Estimated by a model fitted to DFT

With estimated r²SCAN+rVV10, we obtain for cubic tantalum(110)/orthorhombic strontium zirconate (010) (remark: this method failed a lab check: work of separation) a work of separation (WoS) of 1.9 J m⁻².
Calculations on cubic Nb₃Pt(100)/tetragonal Zr₃Te(110) with estimated r²SCAN+rVV10 yield a work of separation (WoS) of 4.3 J m⁻².
Calculations on orthorhombic palladium monosilicide (011)/tetragonal manganese aluminum (001) with estimated r²SCAN+rVV10 yield a work of separation (WoS) of 3 J m⁻².
Calculations on a vanadium(110) coating on Mo-ended trimolybdenum silicide (110) with estimated r²SCAN+rVV10 (remark: this method has passed no lab check, and failed one on pairs that react) yield an interfacial cleavage energy of 5.4 J m⁻².
With estimated r²SCAN+rVV10, we obtain for P63/mmc Ti2InN(0001) on Fm-3m BaF2(111) (remark: this method failed a lab check: work of separation) a work of separation (WoS) of 0.9 J m⁻².
Calculations on rhombohedral Zr₃O(0001)/monoclinic niobium ditelluride (20-1) with estimated r²SCAN+rVV10 yield a work of separation (WoS) of 2 J m⁻².
Calculations on cubic calcium(100)/cubic K₃OI(100) with estimated r²SCAN+rVV10 (remark: this method failed a lab check: work of separation) yield a work of separation (WoS) of 0.8 J m⁻².
With estimated r²SCAN+rVV10, we obtain for cubic gallium antimonide (100)/cubic strontium selenide (100) a work of separation (WoS) of 0.6 J m⁻².